Machine-learning estimates, not calculations

The Naᵢ-Ca_Hf complex in monoclinic HfO₂ in P2₁/c, no. 14 was studied in ML-predicted HSE, where its binding energy E_b for Fermi level at the host's own trapped hole's level (energy released on pairing) equals 0.25 eV.
Within ML-estimated HSE, the Cᵢ-Ca_Al complex in α-Al₂O₃ (remark: shallow levels aren't counted) is found to have a trap level E_t − E_v (2-/3-) of 5.96 eV.
Within ML-predicted HSE, Cl on C's site next to interstitial N in 4H-SiC in P63mc is found to have a binding energy E_b for neutral pair from neutral constituents (energy released on pairing) of 2.24 eV.